Machine-learning estimates, not calculations

- corundum Al2O3, Ag_i migration, q=0: surrogate HSE migration barrier 1.37 eV
- AlN (P63mc), Br migration by the vacancy mechanism, wurtzite, on N's site, paired with a vacancy of N, charge +1: estimated r²SCAN migration barrier 5.09 eV
- bixbyite Sc2O3, Fe_i migration, q=+1: ML-r²SCAN migration barrier 0.86 eV
- tetragonal ZrO2, migration of the Mg_Zr–Vac_Zr pair, q=-6: estimated r²SCAN migration barrier 2.57 eV
- orthorhombic YF3, Pd_i migration, q=+2: ML-predicted r²SCAN migration barrier 1.79 eV
- orthorhombic Si2N2O, migration of the C_N–Vac_N pair, q=+2: surrogate HSE migration barrier 3.98 eV
- BN (P63/mmc), Nb migration by the interstitial mechanism, hexagonal, charge +2: ML-estimated HSE migration barrier 0.7 eV
- α-quartz SiO2, Cr_i migration, q=+3: surrogate r²SCAN migration barrier 0.48 eV
- monoclinic HfO2, Sc_i migration, q=+3: estimated r²SCAN migration barrier 2.39 eV
- β-Ga2O3, Zn_i migration, q=0: ML-HSE migration barrier 0.49 eV
- zincblende GaAs, Co_i migration, q=+3: ML-r²SCAN migration barrier 1 eV
- SiC (P63mc), Nb migration by the vacancy mechanism, 4H, on C's site, paired with a vacancy of C, charge +1: ML-r²SCAN migration barrier 5.47 eV